Pd5AuSb (space group P4/mmm)
functional: ML-r2SCAN meta-GGA
remark: probably metallic, and in good metals electrons carry most of the heat
theoretical minimum κ_L: 0.670 W/m-K

Ta5GaAlSn (space group Fmmm)
functional: ML-r2SCAN meta-GGA
remark: probably metallic, and in good metals electrons carry most of the heat
theoretical minimum κ_L: 0.85 W/m-K

Ba4SiP4 (space group P42/nmc)
functional: ML-r2SCAN+rVV10
theoretical minimum κ_L: 0.495 W/m-K

RuAsSe (space group P21/c)
functional: ML-r2SCAN meta-GGA
theoretical minimum κ_L: 1.09 W/m-K

La4AsPSe2 (space group P2/m)
functional: ML-r2SCAN+rVV10
remark: probably metallic, and in good metals electrons carry most of the heat
theoretical minimum κ_L: 0.601 W/m-K

LaRhAl6 (space group P4/mmm)
functional: ML-r2SCAN meta-GGA
remark: probably metallic, and in good metals electrons carry most of the heat
theoretical minimum κ_L: 1.02 W/m-K

Nb5Si2Ge5Mo8 (space group P-3)
functional: ML-r2SCAN meta-GGA
remark: probably metallic, and in good metals electrons carry most of the heat
theoretical minimum κ_L: 1.19 W/m-K

LiAs (space group P3221)
functional: ML-r2SCAN meta-GGA
theoretical minimum κ_L: 0.725 W/m-K

ZnHoGe(PO4)3 (space group R3c)
functional: ML-r2SCAN+U
theoretical minimum κ_L: 1.52 W/m-K

In6GeS5 (space group C2/m)
functional: ML-r2SCAN meta-GGA
remark: probably metallic, and in good metals electrons carry most of the heat
theoretical minimum κ_L: 0.579 W/m-K

Ba6Hf3Sc6In3C14O5 (space group P1)
functional: ML-r2SCAN meta-GGA
remark: probably metallic, and in good metals electrons carry most of the heat
theoretical minimum κ_L: 0.96 W/m-K

Y5CoRe3O16 (space group P-1)
functional: ML-r2SCAN+U
theoretical minimum κ_L: 1.33 W/m-K